Task: estimate the ML-HSE06 result for an O-for-N substitution in Mg2NF (I4_1/amd) (remark: further charges may be stable).
Answer: charge-state transition level (+1/0) referenced to the VBM 3.61 eV

Task: estimate the ML-HSE06+SOC result for the Si0.375Ge0.625/Si heterojunction grown on Si0.25Ge0.75(110) (remark: this method failed a lab check).
Answer: CBO (second layer relative to the first layer) -0.40 eV